# Values estimated by a neural network for materials that may not exist

Compound & Space group & System & Method & Remark & Result \\
\hline
FrAc$_{2}$SbTe$_{2}$ & P$\bar{3}$m1, no. 164 & (0001)-oriented surface, from the bulk band edges & ML-r²SCAN & - & ionization energy 1.8 eV \\
Na$_{3}$Nb(O$_{2}$)$_{4}$ & I$\bar{4}$2m, no. 121 & - & ML-HSE & - & electronic permittivity 2.7 \\
Rb$_{2}$LiYZn$_{2}$F$_{12}$ & R$\bar{3}$m, no. 166 & - & ML-r²SCAN & - & shear modulus 21 GPa \\
a-W–Al–Si–O (15.31 at.% W, 14.4 at.% Al, 0.92 at.% Si and 69.37 at.% O) & - & - & ML-r2SCAN with HSE06's shift & a learned potential made the glass; this method failed a lab check & estimated Tauc gap 4.3 eV \\
Ti2Ga on Si(111), with segregated Ge & - & - & ML-r2SCAN with HSE06 band edges & this method failed a lab check & electron barrier 0.3 eV \\
a-Ti$_{0.9}$Zr$_{0.1}$O$_{2}$ deposited on AlGaAs$_{2}$ & - & - & ML-r2SCAN with hybrid band edges & a learned potential made the glass; this method failed a lab check & electron barrier -0.1 eV \\
a-Si–Te–O (30.7 at.% Si, 2.7 at.% Te and 66.7 at.% O) & - & - & ML-r2SCAN+rVV10 & a learned potential made the glass & Young's modulus 63 GPa \\
interface between NbSn$_{2}$ and Si (111), with interfacial Al & - & - & ML-r²SCAN & - & interface energy 0.9 J/m² \\
interface between La$_{2}$Sn$_{5}$ and H-terminated diamond (001) & - & - & ML-r2SCAN with HSE06 band edges & this method failed a lab check & electron barrier 4.1 eV \\
a-Zr–Y–O (23 at.% Zr, 12.4 at.% Y and 64.6 at.% O) & - & - & ML-r2SCAN with HSE06's shift & a learned potential made the glass; this method failed a lab check & estimated Tauc gap 5.2 eV \\
ZrOsBi & F$\bar{4}$3m, no. 216 & neutral Bi vacancy, μ_Bi at the Bi-rich limit & ML-r²SCAN & - & formation energy 3.1 eV \\
Cd(NbO)$_{2}$(SbO$_{4}$)$_{2}$ & Fdd2, no. 43 & Cd vacancy (V$_{Cd}$) diffusion, ion charge: 2, path: the easiest & ML-HSE06 on a learned potential's paths & - & migration barrier 2.7 eV \\
Gd$_{3}$TlGa$_{2}$NiSe$_{5}$S$_{7}$ & P$\bar{1}$, no. 2 & - & ML-r²SCAN & - & shear modulus 18 GPa \\
β-Al$_{1.5}$In$_{0.25}$Ga$_{0.25}$O$_{3}$/β-Al$_{0.25}$In$_{0.25}$Ga$_{1.5}$O$_{3}$ heterostructure, (001) orientation, at the in-plane lattice constant of β-Al$_{0.5}$Ga$_{1.5}$O$_{3}$ & - & - & an ML model of a dielectric-dependent hybrid + spin-orbit coupling & this method failed a lab check & hole barrier from the first layer into the second -0.3 eV \\
Pa$_{2}$P$_{3}$F & C2/m, no. 12 & - & ML-r²SCAN & - & formation energy -1.8 eV/atom \\
Ba2Sr6Cu3NiH24O24 & P21/c & - & ML-HSE & - & electronic permittivity 2.9 \\